Estimates for ideal, clean interfaces

| Compound | Method | Remark | Result |
|---|---|---|---|
| Ba2OTe(001) with a Ca4P2O(001) overlayer | ML-r2SCAN+rVV10 | - | separation work 0.4 J/m² |
| Pb(111)/Mo2B(101) (CuAl2 type) interface | ML-r2SCAN+rVV10 | this method has passed no lab check, and failed one on pairs that react | ideal work of separation (W_sep) 2.3 J/m² |
| InP(110) with a CdSnAs2(100) overlayer | ML-r2SCAN+rVV10 | - | separation work 0.9 J/m² |
| P63/mmc Cr2AlC(0001) on R-3m BaTiF6(10-10) | ML-r2SCAN+rVV10 | this method failed a lab check: work of separation | separation work 0.8 J/m² |
| WB2(0001) with a Pt2B(0001) overlayer | ML-r2SCAN+rVV10 | - | separation work 5.9 J/m² |
| tetragonal PbTiO3(210) with a Pb(111) overlayer | ML-r2SCAN+rVV10 | this method failed a lab check: work of separation | separation work 0.8 J/m² |
| trigonal SiO2(10-11) with a WN(0001) overlayer | ML-r2SCAN+rVV10 | this method failed a lab check: work of separation | separation work 3.1 J/m² |
| LiRhO2(10-14) with a CsN3(112) overlayer | ML-r2SCAN+rVV10 | - | separation work 1.2 J/m² |
| Mg2PN3(100) with a LuN(100) overlayer | ML-r2SCAN+rVV10 | - | separation work 0.9 J/m² |
| Pt(001)/IrSi(011) (MnP type) interface | ML-r2SCAN+rVV10 | this method has passed no lab check, and failed one on pairs that react | ideal work of separation (W_sep) 4 J/m² |
| BaSi2O5(100) with a Ti2InN(0001) overlayer | ML-r2SCAN+rVV10 | this method failed a lab check: work of separation | separation work 0.4 J/m² |
| ZnTe(110) with a Ti5Te4(110) overlayer | ML-r2SCAN+rVV10 | this method failed a lab check: work of separation | separation work 0.3 J/m² |
| Ba2ZnAs2(010) with a HfGeO4(001) overlayer | ML-r2SCAN+rVV10 | - | separation work 0.7 J/m² |
| Ta2AlC(0001) with a PrHg(111) overlayer | ML-r2SCAN+rVV10 | - | separation work 3 J/m² |
| BeS(111)B with an Al4C3(0001) overlayer | ML-r2SCAN+rVV10 | - | separation work 1.7 J/m² |
| LaMg2(110) with an YH2(111) overlayer | ML-r2SCAN+rVV10 | - | separation work 1.2 J/m² |
| I4/mmm In(001) on Im-3m V(110) | ML-r2SCAN+rVV10 | - | separation work 2.6 J/m² |
| AlGaN2(100) [wurtzite (11-20)] with a TiH2(112) overlayer | ML-r2SCAN+rVV10 | this method failed a lab check: work of separation | separation work 2 J/m² |
| TaP(101) with a PdHg(101) overlayer | ML-r2SCAN+rVV10 | - | separation work 2.4 J/m² |
| MoSi2(001) with a NbP(101) overlayer | ML-r2SCAN+rVV10 | - | separation work 3 J/m² |
| Cmcm NiB(111) on F-43m ZnTe(110) | ML-r2SCAN+rVV10 | this method failed a lab check: work of separation | separation work 0.8 J/m² |
| P-31c Ti3O(0001) on P4/nmm TaMoN(001) | ML-r2SCAN+rVV10 | - | separation work 3.4 J/m² |
| Cu2MgSiS4(010) with a HoMg(100) overlayer | ML-r2SCAN+rVV10 | this method failed a lab check: work of separation | separation work 2 J/m² |
| Ho(10-11) with a Co2MnSi(111) overlayer | ML-r2SCAN+rVV10 | - | separation work 4 J/m² |